Approximate values from a learned model for known or invented materials (not simulated directly):

[ML-r²SCAN+rVV10 with HSE06 band edges] cubic barium fluoride (110)/orthorhombic strontium bismuth tantalate (100): electron barrier from the substrate into the film = 3.06 eV
[ML-r²SCAN+rVV10 with HSE06 band edges] rhombohedral Ca2PI(10-14)/cubic lanthanum aluminate (110), lattice match 2: electron barrier from the substrate into the film = 0.40 eV
[ML-r²SCAN+rVV10 with HSE06 band edges] P4/nmm LiOH(001) on P63/mmc BaNiO3(10-10): electron barrier from the substrate into the film = 2.16 eV
[ML-r²SCAN+rVV10 with HSE06 band edges] chalcopyrite magnesium germanium phosphide (110)/orthorhombic disilicon dinitride oxide (010): electron barrier from the substrate into the film = -2.88 eV
[ML-r²SCAN+rVV10 with HSE06 band edges] orthorhombic SrGd2O4(001)/cubic cadmium sulfide (100) (remark: 4f levels left out): electron barrier from the substrate into the film = 2.40 eV
[ML-r²SCAN+rVV10 with HSE06 band edges] tetragonal SrAu2O4(110)/bixbyite gadolinium oxide (110) (remark: 4f levels left out): electron barrier from the substrate into the film = -1.89 eV
[ML-r²SCAN+rVV10 with HSE06 band edges] tetragonal germanium dioxide (110)/hexagonal zinc oxide (0001)A: electron barrier from the substrate into the film = 0.29 eV
[ML-r²SCAN+rVV10 with HSE06 band edges] hexagonal tungsten disulfide (0001)/orthorhombic dicalcium germanide (001): electron barrier from the substrate into the film = -0.31 eV
[ML-r²SCAN+rVV10 with HSE06 band edges] Fm-3m Na2O(111) on P-3m1 ZrS2(0001): electron barrier from the substrate into the film = 2.43 eV
[ML-r²SCAN+rVV10 with HSE06 band edges] orthorhombic antimony selenide (100)/trigonal tellurium(10-10): electron barrier from the substrate into the film = 0.12 eV
[ML-r²SCAN+rVV10 with HSE06 band edges] F-43m InAs(100) on P42/mnm MgF2(110): electron barrier from the substrate into the film = -2.74 eV
[ML-r²SCAN+rVV10 with HSE06 band edges] orthorhombic yttrium fluoride (010)/cubic magnesium ditelluride (100): electron barrier from the substrate into the film = 2.70 eV
[ML-r²SCAN+rVV10 with HSE06 band edges] cubic sodium selenide (111)/cubic barium oxide (100): electron barrier from the substrate into the film = -0.21 eV
[ML-r²SCAN+rVV10 with HSE06 band edges] hexagonal beryllium oxide (10-10)/scheelite-type calcium tungstate (001): electron barrier from the substrate into the film = 4.58 eV
[ML-r²SCAN+rVV10 with HSE06 band edges] orthorhombic thallium(III) fluoride (010)/cubic chromium nitride (100): electron barrier from the substrate into the film = -1.34 eV
[ML-r²SCAN+rVV10 with HSE06 band edges] cubic silver bromide (110)/cubic germanium(111): electron barrier from the substrate into the film = -0.07 eV
[ML-r²SCAN+rVV10 with HSE06 band edges] P213 RuSi(100) on F-43m BN(110): electron barrier from the substrate into the film = -2.62 eV
[ML-r²SCAN+rVV10 with HSE06 band edges] P4/nmm Ba2OTe(001) on Fm-3m SnTe(110): electron barrier from the substrate into the film = 1.11 eV
[ML-r²SCAN+rVV10 with HSE06 band edges] cubic calcium sulfide (100)/rhombohedral boron(10-11): electron barrier from the substrate into the film = -0.90 eV
[ML-r²SCAN+rVV10 with HSE06 band edges] rhombohedral neodymium aluminate (0001)/rhombohedral indium monoselenide (0001) (remark: 4f levels left out): electron barrier from the substrate into the film = 2.69 eV
[ML-r²SCAN+rVV10 with HSE06 band edges] Fddd Ag2SeO4(001) on R-3m Bi2Se3(0001): electron barrier from the substrate into the film = 1.23 eV
[ML-r²SCAN+rVV10 with HSE06 band edges] NaCl-type sodium iodide (110)/titanium dioxide (110) [P42/mnm]: electron barrier from the substrate into the film = 2.71 eV
[ML-r²SCAN+rVV10 with HSE06 band edges] Fm-3m BaSe(100) on P3221 SiO2(10-10): electron barrier from the substrate into the film = -2.10 eV
[ML-r²SCAN+rVV10 with HSE06 band edges] Fm-3m Ba2MgWO6(110) on R-3c PrAlO3(10-14) (remark: 4f levels left out): electron barrier from the substrate into the film = -1.26 eV
[ML-r²SCAN+rVV10 with HSE06 band edges] L-Mg2NF(001)/hexagonal aluminum nitride (11-20): electron barrier from the substrate into the film = -1.50 eV
[ML-r²SCAN+rVV10 with HSE06 band edges] rhombohedral barium hexafluorotitanate (01-12)/hexagonal zinc oxide (11-20), lattice match 2: electron barrier from the substrate into the film = 0.78 eV
[ML-r²SCAN+rVV10 with HSE06 band edges] F-43m GaSb(110) on Pnma GeS(001): electron barrier from the substrate into the film = -0.49 eV
[ML-r²SCAN+rVV10 with HSE06 band edges] rhombohedral magnesium cyanamide (01-12)/monoclinic LSO(20-1): electron barrier from the substrate into the film = -0.21 eV
[ML-r²SCAN+rVV10 with HSE06 band edges] half-Heusler HoNiSb(110)/pyroxene-type BiGaO3(001) (remark: 4f levels left out): electron barrier from the substrate into the film = -0.12 eV
[ML-r²SCAN+rVV10 with HSE06 band edges] cubic cadmium sulfide (110)/orthorhombic lanthanum yttrium oxide (100): electron barrier from the substrate into the film = -3.43 eV
[ML-r²SCAN+rVV10 with HSE06 band edges] I-42m Cu2ZnGeSe4(101) on F-43m InP(110): electron barrier from the substrate into the film = -0.27 eV
[ML-r²SCAN+rVV10 with HSE06 band edges] cubic copper(I) chloride (100)/cubic germanium(100), lattice match 2: electron barrier from the substrate into the film = 0.63 eV